These calculated values have been blurred a little, so none is exact

With approximate HSE06, we obtain for Be on Ga's site next to F on O's site in beta-Ga2O3 (space group C2/m) a pairing energy (positive if bound) for Be_Ga[−] + F_O[+] → (Be_Ga-F_O)[0] of 0.74 eV. With approximate HSE06, we obtain for a pair made of interstitial silicon and substitutional germanium in diamond cubic Si (space group Fd-3m) a pairing energy (positive if bound) for p-type limit, EF = Ev of -0.23 eV. Calculations on C on Si's site next to Mg on Si's site in β-Si3N4 (space group P63/m) with approximate HSE06 yield a pairing energy (positive if bound) for C_Si[0] + Mg_Si[2−] → (C_Si-Mg_Si)[2−] of -0.09 eV. Calculations on a pair made of chlorine at the tellurium position and aluminum at the zinc position in zinc-blende ZnTe with approximate HSE06 (remark: Al_Zn–Cl_Te can rearrange into a lower defect) yield a pairing energy (positive if bound) for p-type limit, EF = Ev of -0.42 eV. Calculations on a pair made of titanium at the aluminum position and carbon at the nitrogen position in wurtzite AlN (space group P6₃mc) with approximate HSE06 yield an ε(0/−) − Ev of 4.98 eV. With approximate HSE06, we obtain for La on Zr's site next to La on Zr's site in monoclinic ZrO2 (space group P21/c) (remark: the host may rearrange around La_Zr–La_Zr(0)) an ε(0/2−) − Ev of 1.12 eV. Calculations on Te on P's site next to interstitial H in zinc-blende GaP (space group F-43m) with approximate HSE06 yield a pairing energy (positive if bound) for n-type limit, EF = Ec of 1.15 eV. Calculations on a pair made of a vacant aluminum site and gallium at the aluminum position in theta-Al₂O₃ with approximate HSE06 yield a pairing energy (positive if bound) for neutral defects of -0.37 eV. Calculations on bromine interstitial migration in rhombohedral LaAlO₃ (space group R-3c) (1+ charge state) with approximate r2SCAN yield an energy barrier for three-dimensional migration of 1.32 eV. Calculations on diffusion of the Mg_Ni-Va_Ni complex in fcc Ni (space group Fm-3m) with approximate r2SCAN yield an energy barrier for three-dimensional migration of 1.23 eV. With approximate HSE06, we obtain for a pair made of interstitial hydrogen and lithium at the beryllium position in wurtzite BeO (space group P6₃mc) a pairing energy (positive if bound) for Li_Be[−] + Hᵢ[+] → (Li_Be-Hᵢ)[0] of 1.43 eV. With approximate HSE06, we obtain for a pair made of a vacant fluorine site and oxygen at the fluorine position in cubic CaF₂ a pairing energy (positive if bound) for neutral defects of 3.55 eV. With approximate HSE06, we obtain for a pair made of chlorine at the sulfur position and chlorine at the sulfur position in zinc-blende ZnS (remark: the host may rearrange around Cl_S–Cl_S(0)) a pairing energy (positive if bound) for Cl_S[+] + Cl_S[+] + 2 e⁻ → (Cl_S-Cl_S)[0] of 0.68 eV. Calculations on a pair made of tantalum at the hafnium position and nitrogen at the oxygen position in monoclinic ordered Hf₀.₅Zr₀.₅O₂ (space group Pc) (ordered alloy structure) with approximate HSE06 yield a pairing energy (positive if bound) for EF = Ev + Eg/2 of 0.68 eV. With approximate HSE06, we obtain for a pair made of zirconium at the hafnium position and lutetium at the hafnium position in baddeleyite-type HfO₂ a pairing energy (positive if bound) for neutral defects of -0.01 eV. With approximate HSE06, we obtain for a pair made of gallium at the silicon position and gallium at the silicon position in low quartz (SiO₂) a pairing energy (positive if bound) for EF = Ev + Eg/2 of -1.23 eV.